GaPd2Sn4 (R-3m, No. 166) | ML-r2SCAN+rVV10 | density: 8.13 g/cm³
CuIn2Sn (Cmcm, No. 63) | ML-r2SCAN+rVV10 | mean interband ε2 from 800 to 2500 nm: 82.7